formula & space group & case & method & remark & result \\
\hline
InAlP (In content 12.5%)/AlAs heterojunction, coherently strained to (001)-oriented GaAs & - & - & ML-HSE06 with spin–orbit coupling & this method failed a lab check & E$_{c}$(AlAs) - E$_{c}$(In$_{0.125}$Al$_{0.875}$P) 0.31 eV \\
1L ZrSe$_{3}$/TiN(110) & - & - & ML-r2SCAN+rVV10 & - & W$_{ad}$ (unrelaxed) 2.28 J/m2 \\
CuHgBiSe$_{3}$ & C222$_{1}$, no. 20 & - & ML-r2SCAN+rVV10 & - & ΔH$_{f}$ -0.24 eV per atom \\
Cr$_{3}$Ge/6H-SiC(000$\bar{1}$) interface & - & - & ML-r2SCAN & - & areal energy density of the interface 2.51 J/m2 \\
gadolinium metaborate (GdB$_{3}$O$_{6}$) & P2$_{1}$/c, no. 14 & - & ML-r2SCAN+rVV10 & - & ΔH$_{f}$ -3.00 eV per atom \\
amorphous HfO$_{2}$-Ta$_{2}$O$_{5}$-ZrO$_{2}$ (molar ratio 75.7:13:11.3) & - & - & ML-r2SCAN+rVV10 & a learned potential made the glass & E-modulus 137 GPa \\
uranyl selenate (UO$_{2}$(SeO$_{4}$)) & P2$_{1}$/c, no. 14 & - & ML-r2SCAN & - & low-frequency dielectric constant 7.6 \\
amorphous Te$_{59}$Sb$_{30}$Se$_{11}$ & - & - & ML-r2SCAN+rVV10 & a learned potential made the glass & E$_{form}$ 0.00 eV per atom \\
kosmochlor (NaCrSi$_{2}$O$_{6}$) & - & - & ML-HSE06 & - & ε$_{inf}$ 3.07 \\
TlBi$_{2}$Sc$_{3}$S$_{9}$ & P2$_{1}$/m, no. 11 & neutral sulfur vacancy (V$_{\mathrm{S}}$), S-rich limit & ML-HSE06+D3 & - & E$_{f}$ 0.75 eV \\
AlNi$_{2}$FeO$_{6}$ & P$\bar{1}$, no. 2 & - & ML-r2SCAN+U & - & effective hole mass 2.65 m_e \\
CsAsO$_{3}$ & P$\bar{4}$2$_{1}$c, no. 114 & Cs and As on each other's sites, charge: 0 & ML-r2SCAN & - & formation energy of a pair of neighbouring anti-site defects 5.42 eV \\
ZrAgAuGe$_{2}$ & I$\bar{4}$m2, no. 119 & - & ML-r2SCAN & - & predicted band gap 0.00 eV \\
AuS2Br2 & P-1 & Br vacancy & ML-HSE06 & further charges may be stable & acceptor ionization energy (1-/0) 1.03 eV \\
amorphous Si9Sb3Se88 & - & - & an ML model of a learned potential & - & density (d) 3.91 g/cm³ \\
(10$\bar{1}$0)-oriented wurtzite boron antimonide surface & - & from the bulk band edges & ML-HSE06 & - & ionisation energy 4.41 eV \\
Ba$_{2}$Ag(PO$_{4}$)$_{2}$ & P2$_{1}$/c, no. 14 & - & ML-r2SCAN & - & predicted band gap 0.75 eV \\
(11$\bar{2}$0)-oriented Mg$_{2}$NiWO$_{6}$ surface & R3, no. 146 & from the bulk band edges & ML-HSE06 & - & ionisation energy 8.12 eV \\
TaB$_{2}$/GaN(10$\bar{1}$0) interface & - & - & ML-r2SCAN with HSE06 band edges & this method failed a lab check & E$_{c}$ − E$_{F}$ at the interface 0.62 eV \\
Nb$_{2}$Re$_{3}$Ag$_{3}$O$_{4}$ & Pmma, no. 51 & - & ML-r2SCAN & - & shear modulus 83 GPa \\
In$_{6}$CuNi$_{3}$N$_{4}$ & C2/c, no. 15 & - & ML-r2SCAN & - & K$_{0}$ 105 GPa \\
amorphous Te$_{58}$Sb$_{19}$Ge$_{13}$S$_{10}$ & - & - & an ML model of a learned potential & - & density (d) 5.43 g/cm³ \\
TiLu on amorphous Al2O3 & - & - & ML-r2SCAN & a learned potential made the glass & W$_{sep}$ (unrelaxed) 4.04 J/m2 \\
Na$_{2}$HgO$_{2}$(001) with a NdB$_{6}$(111) overlayer & - & - & ML-r2SCAN+rVV10 with HSE06 band edges & this method failed a lab check; 4f levels left out & E$_{c}$ − E$_{F}$ at the interface 0.97 eV \\
K3Sr4V3Zn2O15 & I-4c2 & - & ML-r2SCAN & - & shear modulus 37.4 GPa \\
Ca$_{2}$Ti$_{3}$O$_{8}$ & Cmmm, no. 65 & - & ML-r2SCAN & - & low-frequency dielectric constant 134 \\
V$_{9}$S$_{8}$ & P1, no. 1 & - & ML-r2SCAN+U and HSE06 & - & ε$_{inf}$ 15.4 \\
KAlPaN3 & No. 63 & - & ML-HSE06 & - & predicted band gap 3.19 eV \\
amorphous Cr$_{85}$H$_{15}$ (2.408 g/cm3) & - & - & ML-r2SCAN+rVV10 & a learned potential made the glass & E-modulus 163 GPa \\
AmCo2As & Fm-3m & (211) surface & ML-r2SCAN & - & work function Φ 3.39 eV \\
Ca3SiO & Pm-3m & Ca migration by the interstitial mechanism, charge: 2, path: the easiest & ML-r2SCAN on a learned potential's paths & - & activation energy for migration 0.25 eV \\
CsBiMgTe$_{3}$ & P2$_{1}$/m, no. 11 & 300 K & ML-r2SCAN+rVV10 & - & lattice thermal conductivity without isotope scattering 0.68 W m⁻¹ K⁻¹ \\